A fitted model's guesses (not simulated directly):

[ML-DFT-HSE06] Cs3K4Ce7Pa3Se15S8 (#47): estimated band gap = 0.05 eV
[ML-DFT-HSE06] CaP2O4(OH)4 (#5): estimated band gap = 7.54 eV
[ML-DD-r2SCANH] SrCN2 (strontium carbodiimide) (#166): estimated band gap = 5.88 eV
[ML-DFT-HSE06] Sr2Al(PO4)(OH)4 (I-4): estimated band gap = 6.76 eV
[ML-DFT-HSE06] Cs3Li(SO4)Te (#26): estimated band gap = 3.60 eV
[ML-DFT-HSE06] CH4O7P2Pu (P-1): estimated band gap = 3.32 eV
[ML-DFT-HSE06] C10H32OsN2O14P4 (P-1): estimated band gap = 3.50 eV
[ML-G0W0 with spin-orbit coupling] C8H2O3Br2 (#2): estimated band gap = 4.37 eV